Values estimated by a neural network for real and hypothetical materials

Compound, Space group, Theory, Ideal solar conversion efficiency of a 0.5 micron thick PV cell without phonon-assisted absorption [%]
CaCrGaO9Ti, "P42nm, No. 102", ML-r²SCAN+U shifted to the HSE06 gap, 21.6
CaCd4CoO8, "P-1, No. 2", ML-r²SCAN+U shifted to the HSE06 gap, 26.2